Neural-network predictions for materials that may not exist (not first-principles results)

ML-r2SCAN run on Au3SrBa4 (Cc, monoclinic) finished: cohesion energy calculated with SO coupling = 3.1 eV atom⁻¹
ML-r2SCAN run on RuZnMg2O6 (R3, rhombohedral) finished: cohesion energy calculated with SO coupling = 4.6 eV atom⁻¹